Surrogate-model predictions

estimated HSE06 run on wurtzite GaN [P63mc], K on Ga's site next to a vacancy of Ga finished: binding energy (Fermi level in the middle of the gap, positive = bound) = 2.16 eV
ML-estimated HSE06 run on ferroelectric orthorhombic hafnium(IV) oxide, defect pair of a Re dopant on a Hf site and an Y dopant on a Hf site finished: binding energy (neutral defects, positive = bound) = 3.56 eV
ML-estimated HSE06 run on β-gallium sesquioxide, defect pair of a Li dopant on a Ga site and interstitial Na finished: binding energy ((Li_{Ga}–Na_{i})⁺ from Li_{Ga}⁰ + Na_{i}⁺, positive = bound) = 0.72 eV
ML-estimated HSE06 run on 4H-carborundum [P6_3mc, No. 186], defect pair of antisite Si on the C sublattice and a missing C atom finished: binding energy ((Si_{C}–V_{C})⁰ from Si_{C}⁰ + V_{C}⁰, positive = bound) = 1.21 eV
ML-HSE06 run on monoclinic zirconium(IV) oxide, defect pair of a F dopant on an O site and interstitial Ni finished: binding energy ((F_{O}–Ni_{i})²⁺ from F_{O}⁺ + Ni_{i}⁺, positive = bound) = -0.16 eV